Approximate values from a learned model (not first-principles results).

compound; space group; case; method; remark; result
C12H9NO3; P-1; neutral O vacancy, O-rich; ML-r2SCAN meta-GGA; -; formation energy 2.3 eV
amorphous As89Ta11 oxide; -; -; an ML model of a learned potential; -; mass density 4.0 g/cm3
(103) tetragonal U3Si2C2 surface; I4/mmm; -; ML-RPBE; -; adsorption energy of CH3 calculated with the RPBE functional 0.2 eV
rhombohedral Bi; R-3m; single gold impurity atom; ML-r2SCAN+rVV10; -; enthalpy of solution from the pure element 0.8 eV
Bi2Si3O9; P63/m; interstitial Cu, in the growth that favours it most; ML-r2SCAN with HSE06 band edges; further charges may be stable; defect formation energy E^f for a mid-gap Fermi level 1.6 eV
ThRu4Sb12; Im-3; (110) surface; an ML model of the study of adsorption in HSE06 (starting from r2SCAN's structures); -; NH3 adsorption energy (HSE06) -1.1 eV
trigonal RbTb2AsSe2; P-3m1; -; ML-r2SCAN+rVV10; -; heat of formation -1.9 eV/atom
MgCO3(10−14)/Sc(0001) interface; -; -; ML-r2SCAN+rVV10; this method failed a lab check; ideal work of separation (W_sep) 1.4 J/m²
In0.25Al0.75As0.375P0.625/Al0.5Ga0.5As interface, coherently strained to (001)-oriented GaAs0.75P0.25; -; -; ML-HSE06 + SOC; this method failed a lab check; valence-band edge of In0.25Al0.75As0.375P0.625 above that of Al0.5Ga0.5As -0.4 eV
monoclinic Tl2MgO2; C2/c; -; ML-r2SCAN meta-GGA; -; heat of formation -1.5 eV/atom
Au(111) on Mg-ended KMgF3(001) (cubic perovskite structure); -; -; ML-r2SCAN+rVV10; this method failed a lab check; ideal work of separation (W_sep) 0.5 J/m²
largely disordered OsMo on amorphous HfO2 with 2 O/nm² between them; -; -; ML-r2SCAN meta-GGA; "a learned potential made the glass; this method failed a lab check"; effective work function 4.4 eV
BaRa2Eu3Zr2Ti4N12; I-4; -; ML-HSE06 hybrid DFT; -; predicted E_g 1.0 eV
trigonal Sc6FeSi2S14; P3; -; ML-HSE06 hybrid DFT; -; optical permittivity ε_opt 6.5
amorphous Ta65Si27Ti8 oxide; -; -; ML-r2SCAN+rVV10; a learned potential made the glass; E 83 GPa
Pt9AuZr2S6; P31m; (0001) surface; ML-DFT (PBEsol); -; surface formation energy 0.7 J/m²
monoclinic Y8Au2Zn; C2/m; -; ML-r2SCAN meta-GGA; -; bulk modulus B 56 GPa
(010) monoclinic Sr3RuC4 surface; C2/m; -; an ML model of the study of adsorption in HSE06+D4 (starting from r2SCAN+rVV10's structures); -; energy change on oxygen adsorption using the HSE06 hybrid functional with Grimme's D4 dispersion -0.9 eV
orthorhombic NiGe(101) on hexagonal AlN(11-20); -; -; ML-r2SCAN+rVV10 with HSE06 band edges; this method failed a lab check; electron Schottky barrier 2.9 eV
hexagonal AlN(0001)A/trigonal SrMg2N2(0001) heterostructure; -; -; ML-r2SCAN+rVV10 with HSE06 band edges; -; valence-band edge of AlN above that of SrMg2N2 -1.3 eV
Rb3Tl3Co4F14; C2; (010) surface; ML-r2SCAN+U; -; surface formation energy 0.3 J/m²
W-In-Y-Ag glass (22 at.% In, 20 at.% Y and 3 at.% Ag, balance W); -; -; ML-r2SCAN+rVV10; a learned potential made the glass; mass density 11.9 g/cm3
polar orthorhombic hafnia-type ZrO2(110)/Na(110) interface; -; -; ML-r2SCAN+rVV10; this method failed a lab check; ideal work of separation (W_sep) 1.0 J/m²
Fe-W-Y-B glass (32 at.% W, 24 at.% Y and 2 at.% B, balance Fe); -; -; ML-r2SCAN meta-GGA; a learned potential made the glass; energy of formation 0.3 eV/atom